Machine-learning estimates for real and hypothetical materials

According to ML-r²SCAN+rVV10, monolayer WSi2N4 supported on Cu(100) has a Wad (unrelaxed) of 0.48 J/m2.
According to ML-r²SCAN+rVV10, monolayer PtSe2 on CuZn(110) has a Wad (unrelaxed) of 0.92 J/m2.
At the ML-r²SCAN+rVV10 level, monolayer SnS2 supported on Cu3Au(111) shows a Wad (unrelaxed) of 1.33 J/m2.
At the ML-r²SCAN+rVV10 level, monolayer WSi2N4 supported on HfN(100) shows a Wad (unrelaxed) of 0.70 J/m2.
At the ML-r²SCAN+rVV10 level, monolayer WSe2 supported on TaS2 shows a Wad (unrelaxed) of 0.35 J/m2.
According to ML-r²SCAN+rVV10, monolayer BiOCl supported on graphite has a Wad (unrelaxed) of 0.25 J/m2.
According to ML-r²SCAN+rVV10, monolayer SnS2 on TaN(100) has a Wad (unrelaxed) of 4.62 J/m2.
At the ML-r²SCAN+rVV10 level, monolayer MoSi2N4 supported on HfTe2 shows a Wad (unrelaxed) of 0.27 J/m2.